Output of a DFT surrogate (not simulated directly):

With ML-DD-RSH-CAM, we obtain for S vacancy in Tl3MnSb2S6 (P-1) (remark: further charges may be stable) an acceptor ionization energy (-1/0) of 0.86 eV. With ML-r²SCAN+rVV10 with HSE06 band edges, we obtain for a v(Ga) center in GaNaTe2 (Pna2_1, no. 33) (remark: further charges may be stable) an acceptor ionization energy (-1/0) of 0.78 eV. Calculations on a v(Ag) center in Ag2InAlTe4Se4S2 (P-1, no. 2) with ML-DD-RSH-CAM (remark: further charges may be stable) yield an acceptor ionization energy (-1/0) of 0.17 eV. Calculations on a v(Sm) center in SmCsS2 (P6_3/mmc, no. 194) with ML-r²SCAN with HSE06 band edges (remark: further charges may be stable; 4f levels left out) yield an acceptor ionization energy (-1/0) of 1.10 eV. Calculations on a N(O) center in tungstia (WO3) (Pnma, no. 62) with ML-HSE06 (remark: further charges may be stable) yield an acceptor ionization energy (-1/0) of 1.63 eV. Calculations on a N(O) center in Nb2Ba4O9 (P6_3/m, no. 176) with ML-r²SCAN with HSE06 band edges (remark: further charges may be stable) yield an acceptor ionization energy (-1/0) of 1.97 eV. Calculations on a Ba(La) center in SnLa2BaO5 (P4/mbm, no. 127) with ML-HSE06 (remark: further charges may be stable) yield an acceptor ionization energy (-1/0) of 0.32 eV. With ML-r²SCAN+rVV10 with HSE06 band edges, we obtain for a Ho(Au) center in AuC2N3 (Cmcm, no. 63) (remark: further charges may be stable; 4f levels left out) an acceptor ionization energy (-1/0) of 2.87 eV. With ML-HSE06, we obtain for an Ir(Al) center in aluminium trifluoride (AlF3) (Cmcm, no. 63) (remark: further charges may be stable) an acceptor ionization energy (-1/0) of 7.23 eV. With ML-r²SCAN with HSE06 band edges, we obtain for W vacancy in Cu4WO5 (I-4) (remark: further charges may be stable) an acceptor ionization energy (-1/0) of 0.53 eV. With ML-r²SCAN+rVV10 with HSE06 band edges, we obtain for an O(Cl) center in actinium(III) chloride (AcCl3) (P6_3/m, no. 176) (remark: further charges may be stable) an acceptor ionization energy (-1/0) of 1.80 eV. Calculations on a v(S) center in dirhodium trisulfide (Rh2S3) (P321, no. 150) with ML-HSE06 (remark: further charges may be stable) yield an acceptor ionization energy (-1/0) of 0.68 eV.